Machine-learning estimates, not calculations

cubic BN, complex of the Ga-on-B substitution and Nb on the B sublattice at nearest-neighbour separation
functional: ML-estimated HSE06
binding energy evaluated at the valence band's top: 0.11 eV

diamond-cubic Ge in Fd-3m, Be replacing a Ge atom next to a missing Ge atom
functional: ML-predicted HSE06
complex binding energy, Be_Ge(-2) + v_Ge(-1) → Be_Ge–v_Ge(-3): 0.01 eV